Machine-learning estimates, not calculations

Formula	Method	Remark	Result
Cmcm ZrSi(010) on Fm-3m ScSe(100)	ML-r2SCAN+rVV10	-	ideal work of separation (W_sep) 1.81 J m⁻²
Fd-3m LiZn(111) on P63/mmc SrIn2P2(0001)	ML-r2SCAN+rVV10	this method failed a lab check: work of separation	ideal work of separation (W_sep) 2.27 J m⁻²
P21/m HfS3(001) on P213 FeSi(110)	ML-r2SCAN+rVV10	-	ideal work of separation (W_sep) 1 J m⁻²
vanadium monoboride (010)/bismuth oxytelluride (103) interface	ML-r2SCAN+rVV10	this method failed a lab check: work of separation	ideal work of separation (W_sep) 2.98 J m⁻²
silver (111)/V6C5 (0001) interface	ML-r2SCAN+rVV10	-	ideal work of separation (W_sep) 2.78 J m⁻²
Zr3GeO8 (001)/magnesium cyanamide (01-12) interface	ML-r2SCAN+rVV10	-	ideal work of separation (W_sep) 0.81 J m⁻²
rock-salt niobium nitride (100)/gallium selenide (0001) (P63/mmc) interface	ML-r2SCAN+rVV10	this method failed a lab check: work of separation	ideal work of separation (W_sep) 0.78 J m⁻²
titanium diselenide (0001)/barium metasilicate (001) interface	ML-r2SCAN+rVV10	this method failed a lab check: work of separation	ideal work of separation (W_sep) 0.32 J m⁻²
Ti2AlC (0001)/PaAs2 (001) interface	ML-r2SCAN+rVV10	-	ideal work of separation (W_sep) 3.11 J m⁻²
Ta(110) on MgWO4(010) (wolframite structure)	ML-r2SCAN+rVV10	this method failed a lab check: a work of adhesion's change between two substrates	separation work 1.69 J m⁻²
tungsten disilicide (110)/indium (101) interface	ML-r2SCAN+rVV10	-	ideal work of separation (W_sep) 1.8 J m⁻²
calcium (111)/TiRe (110) interface	ML-r2SCAN+rVV10	-	ideal work of separation (W_sep) 2.41 J m⁻²
Pm-3m ScPt3(100) on Cmc21 Rb2Se3(110)	ML-r2SCAN+rVV10	this method failed a lab check: work of separation	ideal work of separation (W_sep) 1.31 J m⁻²
neodymium monoselenide (100)/Zr2Ni (101) interface	ML-r2SCAN+rVV10	-	ideal work of separation (W_sep) 1.9 J m⁻²
copper niobium selenide (100)/lanthanum fluorosulfide (101) interface	ML-r2SCAN+rVV10	-	ideal work of separation (W_sep) 0.93 J m⁻²
Pm-3m RbAu(110) on I4/mmm Th2N2Te(103)	ML-r2SCAN+rVV10	-	ideal work of separation (W_sep) 0.66 J m⁻²
iridium (110)/Pt3Te4 (0001) interface	ML-r2SCAN+rVV10	-	ideal work of separation (W_sep) 2.38 J m⁻²
copper (111)/Pd5B2 (201) interface	ML-r2SCAN+rVV10	-	ideal work of separation (W_sep) 3.19 J m⁻²
CoPt (100)/niobium-tin (111) interface	ML-r2SCAN+rVV10	-	ideal work of separation (W_sep) 4.8 J m⁻²
beryllium (10-10)/bismuth oxyselenide (112) interface	ML-r2SCAN+rVV10	this method failed a lab check: work of separation	ideal work of separation (W_sep) 1.6 J m⁻²
titanium nitride (100)/AuSn4 (010) interface	ML-r2SCAN+rVV10	-	ideal work of separation (W_sep) 0.88 J m⁻²
Fd-3m YPt2(110) on Fm-3m ScB12(110)	ML-r2SCAN+rVV10	-	ideal work of separation (W_sep) 4.04 J m⁻²
I-4 Ni3P(100) on Fm-3m BaS(100)	ML-r2SCAN+rVV10	this method failed a lab check: work of separation	ideal work of separation (W_sep) 1.4 J m⁻²
MgAg (100)/tin (110) interface	ML-r2SCAN+rVV10	-	ideal work of separation (W_sep) 1.53 J m⁻²